Estimates, from a fitted model

ML-estimated elastic constant C11 [GPa]:
TbVS$_4$: 101
Gd$_3$Sb$_7$: 101
Dy2Fe14Co3: 192
Be5SiP2: 212
MnSn: 108
HoIn5Au (P4/mmm): 106
Cs$_2$SeBr$_6$: 19.3
Ba$_3$ScCrO$_6$: 183
Zn$_{0.99}$Mn$_{0.01}$O$_2$H$_2$: 61
Cr$_{0.78}$Fe$_{0.22}$: 330
TiSe$_{1.8}$S$_{0.2}$: 119
Fe0.15Re0.85: 540
Al0.87Sc0.13N: 332
Nb$_{2.24}$Ni$_{10.76}$: 303
Pt$_{0.98}$Al$_{0.02}$: 343
YbSi$_2$Ru$_2$: 246
CsZnH$_3$: 27.3
Mo3Sb4.59Te2.41: 173
TbEuP$_2$: 142
Ge0.68Sn0.32: 104
VZr: 134
Ca$_4$B$_8$P$_6$O$_7$: 217
Al2Mn3Ge3O12 (Ia-3d): 286
LaNb$_{11}$: 204
LiNbZn$_3$Cd$_6$S$_{12}$: 69
K$_3$LiCr$_2$O$_8$: 52
TmRuB2Ni2: 352
SrBrCl: 62
Nd0.9Sm0.1: 54
Ho$_2$Zr$_2$O$_7$: 316
Tl4Cu: 52
HoRhP: 223